{"formula": "Y₃TaO₇", "sg": "C222₁", "case": "Ti-on-Ta substitution", "xc": "ML-r2SCAN with HSE06 band edges", "remark": "further charges may be stable", "transition level above valence band (0/-1) [eV]": 0.9}
{"formula": "InAlGeO₅", "sg": "Pbam", "case": "O monovacancy", "xc": "ML-r2SCAN with HSE06 band edges", "remark": "further charges may be stable", "transition level above valence band (0/-1) [eV]": 4.3}
{"formula": "AgZn₃InS₅", "sg": "P1", "case": "Ag-on-Zn antisite defect", "xc": "ML-DFT-HSE06", "remark": "further charges may be stable", "transition level above valence band (0/-1) [eV]": 0.4}
{"formula": "Y₃ZrAgGeS₉", "sg": "P6₃", "case": "N-on-S substitution", "xc": "ML-r2SCAN+rVV10 with HSE06 band edges", "remark": "further charges may be stable", "transition level above valence band (0/-1) [eV]": 0.4}
{"formula": "MgSe₂O₅", "sg": "Pbcn", "case": "N-on-O substitution", "xc": "ML-r2SCAN with HSE06 band edges", "remark": "further charges may be stable", "transition level above valence band (0/-1) [eV]": 1.3}
{"formula": "SrIn2P2", "sg": "P63/mmc", "case": "Si on P's site", "xc": "ML-r2SCAN+rVV10 with HSE06 band edges", "remark": "further charges may be stable", "transition level above valence band (0/-1) [eV]": 0.0}
{"formula": "palmierite-type Ba₃(PO₄)₂", "case": "Y-on-Ba substitution", "xc": "ML-r2SCAN with HSE06 band edges", "remark": "further charges may be stable", "transition level above valence band (0/-1) [eV]": 6.0}
{"formula": "YSc₃O₄F₄", "sg": "P-1", "case": "O monovacancy", "xc": "ML-DD-RSH-CAM", "remark": "further charges may be stable", "transition level above valence band (0/-1) [eV]": 7.0}
{"formula": "PSeF", "sg": "P2₁/m", "case": "As-on-Se substitution", "xc": "ML-DD-RSH-CAM", "remark": "further charges may be stable", "transition level above valence band (0/-1) [eV]": 2.1}
{"formula": "GaTaO₄", "sg": "P2/c", "case": "Ti-on-Ta substitution", "xc": "ML-r2SCAN with HSE06 band edges", "remark": "further charges may be stable", "transition level above valence band (0/-1) [eV]": 1.1}
{"formula": "pirquitasite (Ag₂ZnSnS₄)", "sg": "I-4", "case": "Ag-on-Zn antisite defect", "xc": "ML-DFT-HSE06", "remark": "further charges may be stable", "transition level above valence band (0/-1) [eV]": 0.4}
{"formula": "In2MoN4", "sg": "P-3", "case": "In on N's site", "xc": "ML-DFT-HSE06", "remark": "further charges may be stable", "transition level above valence band (0/-1) [eV]": 2.2}
{"formula": "Cu2Ga2Se3S", "sg": "C2", "case": "Zn on Cu's site", "xc": "ML-r2SCAN with HSE06 band edges", "remark": "further charges may be stable", "transition level above valence band (0/-1) [eV]": 1.7}
{"formula": "PbTiO3", "sg": "P4mm", "case": "interstitial H", "xc": "ML-DFT-HSE06", "remark": "further charges may be stable", "transition level above valence band (0/-1) [eV]": 3.1}
{"formula": "delafossite CuBO₂", "case": "Cu-on-B antisite defect", "xc": "ML-r2SCAN with HSE06 band edges", "remark": "further charges may be stable", "transition level above valence band (0/-1) [eV]": 1.1}
{"formula": "LaS₂Br₂", "sg": "C2/m", "case": "Sn-on-Br substitution", "xc": "ML-r2SCAN+rVV10 with HSE06 band edges", "remark": "further charges may be stable", "transition level above valence band (0/-1) [eV]": 1.7}